Surrogate-model predictions for real and hypothetical materials.

amorphous Nb18.4Si6.9Al5.9O68.8; ML-r²SCAN+rVV10 (remark: a learned potential made the glass); formation energy: -2.91 eV/atom
Ti–Zr–Ba–O glass (22.2 at.% Ti, 7.4 at.% Zr, 5.6 at.% Ba and 64.8 at.% O); ML-r²SCAN+rVV10 (remark: a learned potential made the glass); formation energy: -3.44 eV/atom
amorphous iron-zirconium-phosphorus (74 at.% Fe, 15 at.% Zr and 11 at.% P); ML-r2SCAN (remark: a learned potential made the glass); formation energy: -0.12 eV/atom
amorphous (Sc0.61Al0.39)2O3; ML-r²SCAN+rVV10 (remark: a learned potential made the glass); formation energy: -3.57 eV/atom